Estimates, from a fitted model

Columns: ML-estimated Debye temperature [K]; ML-estimated coefficient of thermal expansion [10⁻⁶/K]; ML-estimated thermal conductivity [W/(m K)]; ML-estimated formation energy [eV/atom]; ML-estimated volume per atom V₀ [Å³]
WZn2O4 (space group P1, No. 1) | 360, 8.3, 3.64, -1.89, 12.02
Ru2Y | 263, 9.0, 13.8, -0.26, 17.71
Ti3Li2B | 417, 13.1, 17.1, -0.25, 16.02
Os3LuSi2 | 323, 7.3, 9.9, -0.54, 15.28
Mo4Al3Y2C3 | 462, 8.2, 20.6, -0.45, 14.88
MgW2 | 326, 7.2, 29.2, 0.15, 17.12
Co2Tm2Se7 | 240, 12.6, 1.73, -1.08, 20.8
CsCSO | 142, 29.3, 0.93, -1.16, 24.9